Rough figures, taken from calculations and perturbed at random

We ran approximate HSE06 on a defect pair of a Mg-for-Hf substitution and a Mg-for-Hf substitution (Mg(Hf)–Mg(Hf)) in hafnium(IV) oxide (Pca2_1, orthorhombic) (remark: the host may rearrange around Mg_Hf(0)) and found that its pairing energy (Mg(Hf) (q = -2) + Mg(Hf) (q = 0) -> (Mg(Hf)–Mg(Hf)) (q = -2), > 0 is attractive) is 1.45 eV. We ran approximate HSE06 on a defect pair of a S-for-O substitution and the Na interstitial (S(O)–Na(i)) in low quartz (silicon(IV) oxide) and found that its pairing energy (S(O) (q = 0) + Na(i) (q = 0) -> (S(O)–Na(i)) (q = 0), > 0 is attractive) is 0.27 eV.